These calculated values have been blurred a little, so none is exact

Within approximate HSE06, the (V_{Ga}–Be_{Ga}) defect complex in CuAu-I ordered InGaAs2 (space group P-4m2) (compositionally ordered alloy) (remark: Be_Ga–v_Ga can rearrange into a lower defect; v_Ga can rearrange into a lower defect) is found to have an E_bind (energy released on pairing) for Fermi level at the conduction band minimum of -0.47 eV.
The (Sr_{Hf}–C_{O}) defect complex in o-hafnium(IV) oxide (space group Pca21) was studied in approximate HSE06 (remark: C_O–Sr_Hf(+4) has rearranged away from the named sites; C_O–Sr_Hf(+4) may not be converged; the host may rearrange around C_O(+6); C_O(+6) may not be converged), where its E_bind (energy released on pairing) for C_{O}⁶⁺ + Sr_{Hf}²⁻ → (C_{O}–Sr_{Hf})⁴⁺ equals 2.67 eV.
The (F_{i}–Mg_{Ga}) defect complex in hexagonal gallium mononitride was studied in approximate HSE06 (remark: Mg_Ga–F_i can rearrange into a lower defect; F_i can rearrange into a lower defect), where its E_bind (energy released on pairing) for Mg_{Ga}¹⁻ + F_{i}¹⁺ → (Mg_{Ga}–F_{i})⁰ equals 1.17 eV.
The (H_{i}–V_{Al}) defect complex in wurtzite aluminium nitride (space group P63mc) was studied in approximate HSE06 (remark: v_Al can rearrange into a lower defect), where its E_bind (energy released on pairing) for V_{Al}²⁻ + H_{i}¹⁺ → (V_{Al}–H_{i})¹⁻ equals 3.71 eV.
The (Zn_{Ga}–N_{As}) defect complex in zinc-blende gallium monoarsenide (space group F-43m) was studied in approximate HSE06, where its E_bind (energy released on pairing) for N_{As}⁰ + Zn_{Ga}¹⁻ → (N_{As}–Zn_{Ga})¹⁻ equals -0.1 eV.
The (Ge_{Si}–C_{Si}) defect complex in diamond cubic elemental silicon was studied in approximate HSE06, where its E_bind (energy released on pairing) for Fermi level at the conduction band minimum equals -0.02 eV.
Within approximate HSE06, the (V_{Si}–Ge_{Si}) defect complex in beta-trisilicon tetranitride (remark: Ge_Si–v_Si can rearrange into a lower defect; v_Si can rearrange into a lower defect) is found to have an E_bind (energy released on pairing) for Fermi level at the valence band maximum of 0.16 eV.
Within approximate HSE06, the (W_{Hf}–Mg_{Hf}) defect complex in hafnium zirconate (HfZrO4) (space group Pc) (compositionally ordered alloy) is found to have an E_bind (energy released on pairing) for Mg_{Hf}¹⁻ + W_{Hf}²⁺ → (Mg_{Hf}–W_{Hf})¹⁺ of 0.68 eV.
The (H_{i}–C_{Ge}) defect complex in diamond-cubic germanium (space group Fd-3m) was studied in approximate HSE06, where its E_bind (energy released on pairing) for Fermi level at the valence band maximum equals 0.95 eV.
Within approximate HSE06, the (Li_{i}–Ge_{Si}) defect complex in α-quartz silicon(IV) oxide (space group P3221) is found to have an E_bind (energy released on pairing) for Ge_{Si}⁰ + Li_{i}¹⁺ → (Ge_{Si}–Li_{i})¹⁺ of -0.1 eV.
Within approximate HSE06, the (Ti_{Al}–Mg_{Al}) defect complex in α-aluminum(III) oxide is found to have an E_bind (energy released on pairing) for Mg_{Al}⁰ + Ti_{Al}¹⁺ → (Mg_{Al}–Ti_{Al})¹⁺ of 0.14 eV.
The (Sc_{Zr}–La_{Zr}) defect complex in monoclinic zirconium(IV) oxide was studied in approximate HSE06 (remark: the host may rearrange around La_Zr–Sc_Zr(0)), where its E_bind (energy released on pairing) for La_{Zr}⁰ + Sc_{Zr}⁰ → (La_{Zr}–Sc_{Zr})⁰ equals 1.46 eV.
Within approximate HSE06, the (V_{P}–Sn_{In}) defect complex in cubic indium monophosphide (space group F-43m) is found to have an E_bind (energy released on pairing) for Sn_{In}¹⁺ + V_{P}¹⁺ → (Sn_{In}–V_{P})²⁺ of 0.52 eV.
Within approximate HSE06, the (V_{Zn}–V_{O}) defect complex in indium gallium zinc oxide (InGaZnO4) (space group P2/m) (compositionally ordered alloy) (remark: the host may rearrange around v_Zn(0)) is found to have an E_bind (energy released on pairing) for neutral defects of 5.06 eV.
Within approximate HSE06, the (Si_{In}–N_{O}) defect complex in bixbyite diindium trioxide is found to have an E_bind (energy released on pairing) for N_{O}¹⁻ + Si_{In}¹⁺ → (N_{O}–Si_{In})⁰ of 0.75 eV.
Within approximate HSE06, the (V_{Ti}–La_{Sr}) defect complex in tetragonal strontium titanium trioxide (space group I4/mcm) (remark: sensitive to the host's soft mode; the perfect host can distort, which the reference lacks; the host may rearrange around La_Sr–v_Ti(+1); La_Sr–v_Ti can rearrange into a lower defect; the host may rearrange around v_Ti(0); v_Ti can rearrange into a lower defect) is found to have an E_bind (energy released on pairing) for Fermi level at the host's own trapped hole's level of -0.44 eV.
The (Re_{Mo}–Cl_{S}) defect complex in 2H-moly disulfide (space group P63/mmc) was studied in approximate HSE06 (remark: the donor level of Re_Mo is probably too deep), where its E_bind (energy released on pairing) for Cl_{S}¹⁺ + Re_{Mo}¹⁺ → (Cl_{S}–Re_{Mo})²⁺ equals -0.71 eV.
Within approximate HSE06, N on O's site next to a vacancy of O in hexagonal La2O3 (space group P-3m1) (remark: a level of v_O(-1) may be missing; a level of N_O–v_O may be missing) is found to have an E_bind (energy released on pairing) for N_{O}¹⁻ + V_{O}¹⁻ → (N_{O}–V_{O})²⁻ of -0.08 eV.
Ta on W's site next to interstitial H in 2H-WSe2 (space group P63/mmc) was studied in approximate HSE06, where its E_bind (energy released on pairing) for Ta_{W}¹⁻ + H_{i}¹⁺ → (Ta_{W}–H_{i})⁰ equals 0.59 eV.
Sc on Mg's site next to a vacancy of Mg in MgO (space group Fm-3m) was studied in approximate HSE06, where its E_bind (energy released on pairing) for Sc_{Mg}¹⁺ + V_{Mg}¹⁻ → (Sc_{Mg}–V_{Mg})⁰ equals 0.65 eV.
Mg on Si's site next to interstitial C in 4H-SiC (space group P63mc) was studied in approximate HSE06 (remark: Mg_Si–C_i can rearrange into a lower defect), where its E_bind (energy released on pairing) for Mg_{Si}¹⁻ + C_{i}¹⁺ → (Mg_{Si}–C_{i})⁰ equals 2.27 eV.
Within approximate HSE06, the (P_{Si}–Al_{Si}) defect complex in sinoite (disilicon dinitride oxide) is found to have an E_bind (energy released on pairing) for Al_{Si}¹⁻ + P_{Si}¹⁺ → (Al_{Si}–P_{Si})⁰ of 0.87 eV.
Within approximate HSE06, the (N_{O}–N_{O}) defect complex in red copper oxide (Cu2O) (space group Pn-3m) is found to have an E_bind (energy released on pairing) for N_{O}⁰ + N_{O}¹⁺ → (N_{O}–N_{O})¹⁺ of 0.05 eV.
Within approximate HSE06, the (H_{i}–N_{Se}) defect complex in sphalerite zinc monoselenide is found to have an E_bind (energy released on pairing) for N_{Se}¹⁻ + H_{i}¹⁺ → (N_{Se}–H_{i})⁰ of 1.87 eV.
Within approximate HSE06, the (Si_{Hf}–P_{Si}) defect complex in hafnon (hafnium(IV) silicate) is found to have an E_bind (energy released on pairing) for P_{Si}¹⁺ + Si_{Hf}¹⁻ → (P_{Si}–Si_{Hf})⁰ of 1.03 eV.
Within approximate HSE06, the (V_{P}–Si_{Ga}) defect complex in cubic gallium monophosphide (remark: Si_Ga–v_P can rearrange into a lower defect; v_P can rearrange into a lower defect) is found to have an E_bind (energy released on pairing) for neutral defects of 1.72 eV.
Within approximate HSE06, the (V_{S}–O_{S}) defect complex in 2H-tungsten(IV) sulfide is found to have an E_bind (energy released on pairing) for neutral defects of 0.23 eV.
Li on Ga's site next to Li on Ga's site in β-Ga2O3 (space group C2/m) was studied in approximate HSE06, where its E_bind (energy released on pairing) for Fermi level in the middle of the gap equals -0.41 eV.
The (P_{C}–Mg_{C}) defect complex in diamond (carbon) was studied in approximate HSE06, where its E_bind (energy released on pairing) for neutral defects equals 3.99 eV.
Within approximate HSE06, La on Zr's site next to P on Si's site in ZrSiO4 (space group I41/amd) is found to have an E_bind (energy released on pairing) for La_{Zr}¹⁻ + P_{Si}¹⁻ → (La_{Zr}–P_{Si})²⁻ of 0.13 eV.
The (V_{Si}–C_{Si}) defect complex in zinc-blende SiGe (compositionally ordered alloy) was studied in approximate HSE06 (remark: C_Si–v_Si can rearrange into a lower defect; C_Si(0) can rearrange into a lower defect), where its E_bind (energy released on pairing) for C_{Si}⁰ + V_{Si}¹⁺ → (C_{Si}–V_{Si})¹⁺ equals 0.43 eV.